Estimated by a model fitted to DFT

{"formula": "Ni(111) on BaSO4(100) (baryte structure)", "xc": "estimated r2SCAN+rVV10", "remark": "this method failed a lab check: a work of adhesion's change between two substrates", "work of separation [J/m²]": 0.64}
{"formula": "film of LaCu2 (0001) (P6/mmm) on Li2CeP2 (0001) (P-3m1)", "xc": "estimated r2SCAN+rVV10", "remark": "this method failed a lab check: work of separation", "work of separation [J/m²]": 1.74}
{"formula": "film of La (100) (Fm-3m) on LaCuO3 (01-12) (R-3c)", "xc": "estimated r2SCAN+rVV10", "work of separation [J/m²]": 7}
{"formula": "film of Al2O3 (100) (C2/m) on FeP2 (101) (Pnnm)", "xc": "estimated r2SCAN+rVV10", "work of separation [J/m²]": 0.61}
{"formula": "Pm-3m YB6(110) on Pn-3m Ag2O(110)", "xc": "estimated r2SCAN+rVV10", "remark": "this method failed a lab check: work of separation", "work of separation [J/m²]": 2.39}
{"formula": "Hf(0001) on Nb2C(01−12) (anti-CdI2 structure)", "xc": "estimated r2SCAN+rVV10", "remark": "this method has passed no lab check, and failed one on pairs that react", "work of separation [J/m²]": 3.77}
{"formula": "Pnnm PtGe2(110) on Fd-3m LuRh2(110)", "xc": "estimated r2SCAN+rVV10", "work of separation [J/m²]": 3.37}
{"formula": "film of TiB2 (10-11) (P6/mmm) on Sr3BiN (110) (Pm-3m)", "xc": "estimated r2SCAN+rVV10", "remark": "this method failed a lab check: work of separation", "work of separation [J/m²]": 1.26}
{"formula": "film of Nb5Se4 (100) (I4/m) on Zr5Ge3 (10-10) (P63/mcm)", "xc": "estimated r2SCAN+rVV10", "work of separation [J/m²]": 1.59}
{"formula": "film of YSi2 (10-10) (P6/mmm) on VN (100) (Fm-3m)", "xc": "estimated r2SCAN+rVV10", "work of separation [J/m²]": 1.65}
{"formula": "Y2SiO5 (001) covered by La (001)", "xc": "estimated r2SCAN+rVV10", "remark": "this method failed a lab check: a work of adhesion's change between two substrates", "work of separation [J/m²]": 1.38}
{"formula": "TaN-terminated Ta2N (−12−11) covered by Fe (110)", "xc": "estimated r2SCAN+rVV10", "remark": "this method has passed no lab check, and failed one on pairs that react", "work of separation [J/m²]": 4.18}